Values estimated by a neural network (not simulated directly):

Formula	Symmetry	Case	Theory	Remark	Result
Na₃PO₄	Pnma	-	ML-DFT (r2SCAN)	-	effective mass of holes 9.8 m_e
interface of β-Al₀.₇₅In₀.₅Ga₀.₇₅O₃ with β-Al₀.₇₅Ga₁.₂₅O₃ grown on β-Al₀.₇₅Ga₁.₂₅O₃(2̄01)	-	-	an ML model of a dielectric-dependent hybrid with spin–orbit coupling	this method failed a lab check	valence band offset ΔE_v (positive if lower in β-Al₀.₇₅Ga₁.₂₅O₃) 0.50 eV
Cu₂InZn₃F₉	P2/m	-	ML-r²SCAN and r²SCAN+rVV10	-	static k value 13.6
MnCa₂₃Ba₈O₃₂	Pmmm	-	ML-PBE0	-	predicted energy band gap 4.13 eV
Zn₂Ni₉Sb	P4/mmm	-	ML-DFT (r2SCAN)	-	predicted energy band gap 0.00 eV
c-BN (001) with a Pd₃B overlayer	-	-	ML-r²SCAN with HSE06 band edges	this method failed a lab check	barrier height Φ_Bn 3.09 eV
amorphous Zn93H7 at 2.258 g/cm³	-	-	ML-r²SCAN+rVV10	a learned potential made the glass	energy of formation 0.12 eV/atom
BaAuHoGe2	I4mm	-	ML-DFT (r2SCAN)	-	bulk modulus B_0 63 GPa
Sn₃In₃S₁₇	Cmmm	-	ML-r²SCAN+rVV10	-	shear modulus 14.5 GPa
MoCaPb₂O₆	Pnma	-	ML-r²SCAN+U	-	shear modulus 26.4 GPa
cubic Pd₃Sn (100) contact on orthorhombic BaTiO₃ (100)	-	-	ML-r²SCAN+rVV10 with HSE06 band edges	this method failed a lab check	barrier height Φ_Bn 0.56 eV
non-crystalline (SiO₂)₀.₆₄₉(Sc₂O₃)₀.₂₈₄(Al₂O₃)₀.₀₆₈	-	-	an ML model of a learned potential	-	dens. 2.88 g cm⁻³
Au₃Ba₂MnO₆	Fmmm	(111) surface, from the bulk band edges	ML-DFT (r2SCAN)	-	IP 4.59 eV
non-crystalline In₄₆Te₂₄Se₃₀	-	-	ML-r²SCAN+rVV10	a learned potential made the glass	dens. 5.75 g cm⁻³
Mn₂VO₇P	Cm	(110) surface, from the bulk band edges	ML-hybrid DFT (HSE06)	-	IP 6.95 eV
MoMgNa₂O₄	Pmn2₁	-	ML-r²SCAN+U	-	predicted energy band gap 2.10 eV
In₃Pt₁₂Ni	P4/mmm	-	ML-DFT (r2SCAN)	-	bulk modulus B_0 225 GPa
ZnO (0001̄) with a TiRe overlayer	-	-	ML-r²SCAN with HSE06 band edges	this method failed a lab check	barrier height Φ_Bn 0.09 eV
Rb₂S	Fm3̄m	(111) surface, from the bulk band edges	ML-hybrid DFT (HSE06)	-	IP 3.44 eV
Zn₆Cu₅Mn	Immm	-	ML-DFT (r2SCAN)	-	ω_p 6.63 eV
ZnCaS₂	P4̄m2	-	ML-DFT (r2SCAN)	-	static k value 8.6
GdPdAl	Imma	(101) surface	ML-DFT (r2SCAN)	-	work function Φ 2.91 eV
non-crystalline Ge₆Te₃₆S₅₈	-	-	ML-r²SCAN+rVV10	a learned potential made the glass	energy of formation 0.07 eV/atom
popovite (Cu₅O₁₀As₂)	-	(001) surface, from the bulk band edges	ML-DFT (r2SCAN)	-	IP 6.46 eV
Na2NbReO6	P21/c	(10-2) surface	ML-DFT (r2SCAN)	-	E_ad of H using r²SCAN -0.64 eV
ZnSe (110) with a Ru overlayer	-	-	ML-DFT (r2SCAN)	-	interfacial energy γ 1.88 J/m^2
Zn₆Co₆Sc	Immm	(120) surface	ML-DFT (r2SCAN)	-	work function Φ 4.25 eV
Fm-3m CoSi2(111) on P63/mmc Co(10-10), fit 2	-	-	ML-r²SCAN+rVV10	this method failed a lab check	interfacial work of separation 3.86 J/m^2
ε-Al₃₀Mg₂₃	-	-	ML-DFT (r2SCAN)	-	shear modulus 26.6 GPa
Ag₂AlO₄B	Pna2₁	(010) surface	an ML model of the study of adsorption in HSE06 (starting from r²SCAN+rVV10's structures)	-	HSE06 adsorption energy of O 3.36 eV
Re	P6₃/mmc	Si as a dilute alloying solute	ML-DFT (r2SCAN)	-	enthalpy of dissolution of the solute from its elemental form 0.02 eV
non-crystalline (In₂O₃)₀.₅(Ga₂O₃)₀.₂₅₄(SnO₂)₀.₂₄₆	-	-	ML-r²SCAN+rVV10	a learned potential made the glass	dens. 6.44 g cm⁻³